# Surrogate-model predictions for known or invented materials (not simulated directly)

1. amorphous Te-Ge-Si-In (29 at.% Ge, 10 at.% Si and 8 at.% In, balance Te): ML-DFT (r2SCAN) (remark: a learned potential made the glass) static relative permittivity ε$_r$ 22.6
2. amorphous Hf46Mo40Zr14 oxide: ML-DFT (r2SCAN) (remark: a learned potential made the glass) static relative permittivity ε$_r$ 16.2
3. amorphous Te66Bi34 oxide: ML-DFT (r2SCAN) (remark: a learned potential made the glass) static relative permittivity ε$_r$ 24.6
4. amorphous Zr-Y-Si-Bi-O (cation ratio Zr:Y:Si:Bi = 51:20:19:10): ML-DFT (r2SCAN) (remark: a learned potential made the glass) static relative permittivity ε$_r$ 18.5
5. amorphous Al-Pb-Nb-O (cation ratio Al:Pb:Nb = 66:18:16): ML-DFT (r2SCAN) (remark: a learned potential made the glass) static relative permittivity ε$_r$ 13.0
6. amorphous Hf79Mg16Ta5 oxide: ML-DFT (r2SCAN) (remark: a learned potential made the glass) static relative permittivity ε$_r$ 18.5
7. amorphous Nb-Zr-O (cation ratio Nb:Zr = 62:38): ML-DFT (r2SCAN) (remark: a learned potential made the glass) static relative permittivity ε$_r$ 23.2
8. amorphous S-Se-As (34 at.% Se and 22 at.% As, balance S): ML-DFT (r2SCAN) (remark: a learned potential made the glass) static relative permittivity ε$_r$ 7.8
9. amorphous Se-Te-As (38 at.% Te and 24 at.% As, balance Se): ML-DFT (r2SCAN) (remark: a learned potential made the glass) static relative permittivity ε$_r$ 20.0
10. amorphous Zn54Mo25Zr15Te6 oxide: ML-DFT (r2SCAN) (remark: a learned potential made the glass) static relative permittivity ε$_r$ 15.9
11. amorphous S52Zn48 oxide: ML-DFT (r2SCAN) (remark: a learned potential made the glass) static relative permittivity ε$_r$ 7.49
12. amorphous B43Hf37Zn20 oxide: ML-DFT (r2SCAN) (remark: a learned potential made the glass) static relative permittivity ε$_r$ 11.2